Machine-learning estimates for real and hypothetical materials (not calculations)

formula; symmetry; theory; lowest plasmon [eV]
Ag3La2Y3; Immm, orthorhombic; ML-r2SCAN meta-GGA; 11.1
Ta5Nb4Rh; P4/mmm; ML-r2SCAN meta-GGA; 19.7
NiPdSc2; P4/mmm, tetragonal; ML-r2SCAN meta-GGA; 12.2
Sr6TiCr3Ge3; I4/mmm; ML-r2SCAN meta-GGA; 11.4
NbPt2Zr; Pmmm, orthorhombic; ML-r2SCAN meta-GGA; 13.1
La2Zn3Cr4Ge; P-4m2; ML-r2SCAN meta-GGA; 13.4
La3Pt12Ta; P4/mmm, tetragonal; ML-r2SCAN meta-GGA; 12.6
Be2Co3Mo7V4; Pm, monoclinic; ML-r2SCAN meta-GGA; 14.4
CrInPd; P-62m, hexagonal; ML-r2SCAN meta-GGA; 11.6
Ge5In3Pd9Te3Yb2; P2_1/c, monoclinic; ML-r2SCAN meta-GGA; 14.4
Cu3Mo10Au3O6; P4/mmm; ML-r2SCAN meta-GGA; 11.7
KPd4S8; C2/m, monoclinic; ML-r2SCAN+rVV10; 16.9
TlInSe; P31m; ML-r2SCAN+rVV10; 11.4
Ca2InAgAu; F222; ML-r2SCAN meta-GGA; 9.8
Cu3Ru2Zn; P4/mmm, tetragonal; ML-r2SCAN meta-GGA; 12.7
MgIn2Sb3; Cmmm; ML-r2SCAN meta-GGA; 13.8